Estimates, from a fitted model

# ML-estimated volume per atom V₀ [Å³]
VSrAg2P2O9: 12.82
Ti2Sc4S3O7: 13.55
RbGdP2Na2CO7: 14.21
GeCuN2: 11.16
NiY7Cl12: 26.4
InZnLiP2O11: 13.19
Bi2Cu2Se3O2: 18.84
Ge2H3CPO3Cl2: 16.17
PrAs0.9P0.1: 27.1
PAsNi5: 11.64
Zr2H2S3F4 (space group Fdd2): 16.99
GdCeI4: 37.3
VTl2O4: 17.89
GeSO: 19.88
PbAg2Si2: 19.86
hexagonal Ru6Bi4Mg (space group P-6m2): 18.57
ZnKSBrO4: 18.26
SmCoGe: 18.83
CdBaAs4O12: 13.97
Ni3Fe2AlF15: 12.02
hexagonal GaDy2 (space group P63/mmc): 25.7
Sr2MnTeO6 (space group P21/c): 13.01
PbScBO4: 12.52
HfPrSb: 26.2